Values estimated by a neural network for known or invented materials

According to ML-r2SCAN+rVV10, V2IrS6 (C2/m, no. 12) has an interband ε2 (3 eV) of 10.4.